Surrogate-model predictions (not calculations)

We ran ML-r2SCAN+rVV10 with HSE06 band edges on a Ti2AlN(0001) contact on BaGeO3(001) (remark: this method failed a lab check) and found that its n-type Schottky barrier height is 0.3 eV.

When P-6m2 MoP(10-11) on R-3m CaGa2As2(10-14), fit 2 is calculated with ML-r2SCAN+rVV10 with HSE06 band edges (remark: this method failed a lab check), the n-type Schottky barrier height is 0.8 eV.

When a TiAl3(101) contact on Tl2BeF4(001) is calculated with ML-r2SCAN+rVV10 with HSE06 band edges (remark: this method failed a lab check), the n-type Schottky barrier height is 1.6 eV.

We ran ML-r2SCAN+rVV10 with HSE06 band edges on a PdCu3(100) contact on SrSiO3(100) (remark: this method failed a lab check) and found that its n-type Schottky barrier height is 2.6 eV.

We ran ML-r2SCAN+rVV10 with HSE06 band edges on an Au(110) contact on TbNiSb(110) (remark: this method failed a lab check; 4f levels left out) and found that its n-type Schottky barrier height is 0.3 eV.

We ran ML-r2SCAN+rVV10 with HSE06 band edges on a Hf2Te(001) contact on SiC2N4(111) (remark: this method failed a lab check) and found that its n-type Schottky barrier height is 2.4 eV.

When a MoSi2(001) contact on BeO(10-10) is calculated with ML-r2SCAN+rVV10 with HSE06 band edges (remark: this method failed a lab check), the n-type Schottky barrier height is 4.8 eV.

We ran ML-r2SCAN+rVV10 with HSE06 band edges on a Nb5Se4(100) contact on TaRuSb(110) (remark: this method failed a lab check) and found that its n-type Schottky barrier height is 0.6 eV.

We ran ML-r2SCAN+rVV10 with HSE06 band edges on a Ni3N(0001) contact on RbF(100), fit 2 (remark: this method failed a lab check) and found that its n-type Schottky barrier height is 2.6 eV.

When a Rh(100) contact on cubic C(100), fit 4 is calculated with ML-r2SCAN+rVV10 with HSE06 band edges (remark: this method failed a lab check), the n-type Schottky barrier height is 4.4 eV.

When a Mo2N(001) contact on KTaO3(100) is calculated with ML-r2SCAN+rVV10 with HSE06 band edges (remark: this method failed a lab check), the n-type Schottky barrier height is -0.1 eV.

When a HfB2(0001) contact on Sr2B2O5(001) is calculated with ML-r2SCAN+rVV10 with HSE06 band edges (remark: this method failed a lab check), the n-type Schottky barrier height is 1.3 eV.